Estimates, from a fitted model

For each compound: ML-estimated highest phonon frequency [cm⁻¹]; ML-estimated enthalpy of formation from the elements [eV/at.]; ML-estimated volume per atom [Å³ per atom]
P0.97N0.03: 696 -0.01 20.6
ordered CoPSe2.5S0.5: 538 -0.34 21.2
Gd2InPt2: 185 -1.05 22.1
La3NdO: 257 -1.30 28.4
K0.03Na0.97ZnP: 317 -0.53 19.84
KV2O5: 1027 -2.48 14.73
LiAgGe2: 347 -0.12 18.13
NdHWO5: 1890 -2.60 12.29
Li7La3S8: 410 -1.90 19.65
NaScH2SiO5: 2375 -2.62 10.85
Rb2SmP2S7: 581 -1.22 27.1
In2Se2.81Te0.19: 241 -0.61 29.0
GaSiTe: 439 -0.36 26.2
CsReS4: 515 -0.72 29.5
Fe(SH)2: 2401 -0.36 14.52
BaFeO2: 590 -2.25 16.12
Tm2Mg2ZrCdGe4: 279 -0.64 20.5
Sr3Zr2O7: 720 -3.56 14.65
Cs9Na3Zr6WO20: 749 -2.73 18.82
AlRb6IO4: 612 -1.88 26.1
Rb2As4Pd3O14: 918 -1.37 16.00
LiBr0.1Cl0.9 (Fm-3m, no. 225): 234 -2.09 17.66
LiBS2 (R-3m, no. 166): 952 -0.91 18.61
Ba3MnSi2B2O11: 1290 -3.12 13.40